At the ML-DFT-r2SCAN level, a neutral missing As atom in Na8TiAs4 (No. 227) (As-rich growth conditions) shows an E_f of 3.58 eV. At the ML-DFT-PBEsol level, HfRePt6 (No. 194) shows an estimated bandgap energy of 0.00 eV.